Compound; Space group; System; Functional; Result
Ta2AlSi3 (001) surface; P4mm, #99; -; an ML model of the study of adsorption in HSE06+D4 (starting from r²SCAN's structures); E_ads(N) from HSE06+D4 -1.36 eV
Cu2ZnSiTe4 (010) surface; Pmn21, #31; -; ML-r²SCAN; ΔE_Cl* (r2SCAN) 0.09 eV
VWMo2 (100) surface; P4/mmm, #123; -; ML-RPBE; RPBE Ead(CO) -2.03 eV
TaWSi2 (111) surface; Amm2, #38; -; ML-RPBE; E_ads(H) from RPBE -0.34 eV
Au2GaN3; Imm2; (100) surface; an ML model of the study of adsorption in HSE06+D4 (starting from r²SCAN+rVV10's structures); E_ads(S) from HSE06+D4 -0.53 eV
Er3NiSn2 (013) surface; Pnma, #62; -; ML-RPBE; E_ads(H) from RPBE -1.01 eV
TaNiPd6; I4/mmm; (101) surface; ML-r²SCAN; ΔE_O* (r2SCAN) -0.62 eV
Pt3GaN (130) surface; Cmcm, #63; -; an ML model of the study of adsorption in HSE06+D4 (starting from r²SCAN's structures); E_ads(H) from HSE06+D4 -0.82 eV